# Surrogate-model predictions for materials that may not exist (not calculations)

Formula & Symmetry & System & Theory & Remark & (0/1-) charge transition level above the VBM [eV] \\
\hline
BaGeTeO6 & P312, No. 149 & germanium-site boron (B(Ge)) & ML-DD-RSH-CAM & further charges may be stable & 3.31 \\
chalcopyrite MgGeSb2 & - & magnesium-site lithium (Li(Mg)) & ML-hybrid DFT (HSE06) & further charges may be stable & 0.01 \\
CsB4C2N3 & C2/c, No. 15 & interstitial nitrogen (N(i)) & ML-r2SCAN with HSE06 band edges & further charges may be stable & 1.41 \\
MgAs2 & I4122 & Sn on As's site & ML-hybrid DFT (HSE06) & further charges may be stable & 0.72 \\
CaP2O6 & Cc, No. 9 & oxygen-site carbon (C(O)) & ML-r2SCAN with HSE06 band edges & further charges may be stable & 3.91 \\
NiRe2O8 & P-3m1, No. 164 & nickel vacancy (V(Ni)) & ML-hybrid DFT (HSE06) & further charges may be stable & 1.89 \\
C8H8S4 & P2_1/c, No. 14 & sulfur-site phosphorus (P(S)) & ML-r2SCAN with HSE06 band edges & further charges may be stable & 2.24 \\
YIn3Sn3Se11 & P4/mnc, No. 128 & selenium-site phosphorus (P(Se)) & ML-hybrid DFT (HSE06) & further charges may be stable & 0.29 \\
CaScO(BO3) & Ccc2, No. 37 & scandium on the boron site (Sc(B)) & ML-r2SCAN with HSE06 band edges & further charges may be stable & 5.44 \\
Mg2VN3 & Cmc21 & V on Mg's site & ML-DD-RSH-CAM & further charges may be stable & 3.00 \\
Ag2CdSnSe3O & Cm, No. 8 & silver vacancy (V(Ag)) & ML-r2SCAN+rVV10 with HSE06 band edges & further charges may be stable & 0.09 \\
Sr2BiV3O11 & P-1 & Si on V's site & ML-r2SCAN with HSE06 band edges & further charges may be stable & 1.17 \\